# Properties predicted by machine learning for possibly hypothetical materials (not simulated directly)

Crystal	Theory	ρ [g/cc]
amorphous yttrium silicon oxynitride (Si/(Y+Si) = 0.19, N/(N+O) = 0.2)	an ML model of a learned potential	4.7
amorphous gallium lanthanum yttrium oxynitride (La/(Ga+La+Y) = 0.26, Y/(Ga+La+Y) = 0.11, N/(N+O) = 0.24)	an ML model of a learned potential	5.1
amorphous Se77Mg23 oxynitride with 14% N	an ML model of a learned potential	3.7
a-Ti0.59Si0.22Y0.19O1.91	an ML model of a learned potential	4.1
a-As0.62Ga0.2S0.18	an ML model of a learned potential	4.3
a-Se0.51As0.34Ga0.08Ge0.07	an ML model of a learned potential	4.4
a-Ge0.43S0.38Sb0.19	an ML model of a learned potential	4.2
a-Se0.68Te0.32	an ML model of a learned potential	4.8
a-Se0.5Ge0.32Ta0.1As0.08	an ML model of a learned potential	4.8
amorphous silicon strontium tantalum oxynitride (Sr/(Si+Sr+Ta) = 0.15, Ta/(Si+Sr+Ta) = 0.14, N/(N+O) = 0.35)	an ML model of a learned potential	3.8
amorphous Ti69Mg19Si12 oxide	an ML model of a learned potential	3.9
amorphous silicon aluminum lanthanum oxynitride (Al/(Si+Al+La) = 0.3, La/(Si+Al+La) = 0.16, N/(N+O) = 0.39)	an ML model of a learned potential	3.6
a-Se0.37S0.28Ge0.13Si0.12Sb0.1	an ML model of a learned potential	3.4
a-Al0.48Si0.44Y0.08O1.72	an ML model of a learned potential	2.7
amorphous Se58Ta30Sc12 oxynitride with 25% N	an ML model of a learned potential	5.1
a-Ta0.51Si0.49O2.25	an ML model of a learned potential	4.6
amorphous Si82Y15Al3 oxynitride with 23% N	an ML model of a learned potential	2.9
a-Se0.73As0.14Ge0.13	an ML model of a learned potential	4.1
a-Ge0.49Sc0.33Al0.18O1.75	an ML model of a learned potential	3.6
a-S0.49As0.37Ge0.14	an ML model of a learned potential	3.2
a-Se0.41Ge0.28Sb0.24As0.07	an ML model of a learned potential	5.0
amorphous yttrium silicon scandium oxynitride (Si/(Y+Si+Sc) = 0.39, Sc/(Y+Si+Sc) = 0.19, N/(N+O) = 0.25)	an ML model of a learned potential	4.1
amorphous Nd49Si28Al23 oxide	an ML model of a learned potential	4.6
a-Si0.9Al0.06Mg0.04O1.93	an ML model of a learned potential	2.2